Surrogate-model predictions for materials that may not exist (not first-principles results):

Compound  Space group  Theory  Result
Pd9Zn2Mn2Mg7Th2  P4/nmm  ML-r2SCAN  bare intraband plasma frequency ħω_p 3.6 eV
FeSmF6  Fm-3m  ML-r2SCAN+U  me* (DOS) 36 m0